# Machine-learning estimates for real and hypothetical materials

When the ordered Sc<sub>0.4</sub>Ga<sub>0.6</sub>N(1 0 0) surface [Pnn2, #34] (from the bulk band edges) is calculated with ML-HSE06, the ionization potential (IP) is 5.13 eV.

We ran ML-HSE06 on the Rb<sub>2</sub>UWSb<sub>2</sub>O<sub>12</sub>(1 1 0) surface [Pmc2<sub>1</sub>, #26] (from the bulk band edges) and found that its ionization potential (IP) is 7.68 eV.

When the (001) surface of LaAl3S6 [P21/m] (from the bulk band edges) is calculated with ML-HSE06, the ionization potential (IP) is 6.50 eV.

When the GeAs<sub>4</sub>Se<sub>8</sub>(1 0 0) surface [F-43m, #216] (from the bulk band edges) is calculated with ML-HSE06, the ionization potential (IP) is 5.36 eV.